Estimates, from a fitted model

For each compound: ML-estimated fundamental band gap [eV]; ML-estimated volume per atom [Å³]
GaLaSe₃ is 1.71, 25.6
NdSCl is 2.90, 23.5
Ag₄Y₄Cs₂S₉ is 2.48, 24.4
Mg2AlGeB3O9 is 5.77, 9.43
Bi₄SnSe₇ is 0.40, 28.2
BiTeCl₀.₉I₀.₁ is 0.66, 32.5
CsIBr₃ is 2.13, 39.0
AgLaSe6Sr4 is 2.49, 28.0